Approximate values from a learned model for known or invented materials (not calculations).

ML-r2SCAN meta-GGA predicts that the neutral point defect V_Nb in HfNb2S4 (No. 12) (Nb-rich) has a formation energy of 2.08 eV.
ML-r2SCAN meta-GGA predicts that the neutral point defect V_O in Cu3Mn2O8 (No. 14) (O-rich) has a formation energy of 1.86 eV.
ML-r2SCAN meta-GGA gives a neutral Nb vacancy in Nb3V4W2 (P-3m1) (Nb-rich) a formation energy of 3.27 eV.
ML-r2SCAN meta-GGA gives the neutral point defect V_La in La4ON3 (No. 221) (La-rich) a formation energy of 2.91 eV.
ML-r2SCAN meta-GGA gives a neutral C vacancy in Hf3CTe (Cmcm) (C-rich) a formation energy of 2.79 eV.
ML-r2SCAN meta-GGA predicts that the neutral point defect V_O in CsKSeO3 (No. 164) (O-rich) has a formation energy of 2.93 eV.
ML-r2SCAN meta-GGA gives the neutral point defect v_Al in V4AlC3 (No. 194) (Al-rich) a formation energy of 2.41 eV.
ML-r2SCAN meta-GGA predicts that the neutral point defect V_P in Ta2PC (No. 194) (P-rich) has a formation energy of 2.50 eV.
ML-r2SCAN meta-GGA gives the neutral point defect V_C in Zr2TiC3 (No. 164) (C-rich) a formation energy of 0.57 eV.
ML-r2SCAN meta-GGA gives the neutral point defect V_B in Mn4NbNi2B2 (No. 14) (B-rich) a formation energy of 2.03 eV.
ML-r2SCAN meta-GGA gives the neutral point defect V_Ti in Ti3Ni2B2N3 (No. 139) (Ti-rich) a formation energy of 3.69 eV.
ML-r2SCAN meta-GGA gives a neutral C vacancy in ZrTaC (Pmmn) (C-rich) a formation energy of 2.91 eV.